# Machine-learning estimates (not calculations)

According to ML-r2SCAN meta-GGA, Ti$_{2}$PdBa$_{3}$O$_{9}$ in P$\bar{3}$m1 has a dE_g/dP of 22 meV/GPa.

According to ML-r2SCAN+rVV10, C$_{4}$HCl$_{5}$ in P2$_{1}$/c has a dE_g/dP of -68 meV/GPa.